Estimates for ideal, clean interfaces

## Pmmn RuB2(110) on P-4m2 Si3Ge(112) [diamond structure (110)]
surrogate r2SCAN+rVV10 results
remark: this method failed a lab check: work of separation
work of separation per unit area: 3.1 J m-2